Machine-learning estimates, not calculations

ML-predicted HSE06 run on monoclinic HfO2, Mg replacing a Hf atom next to substitutional Te on the O sublattice finished: binding energy (attraction positive) for Mg_Hf(-2) + Te_O(+2) → Mg_Hf–Te_O(0) = 2.59 eV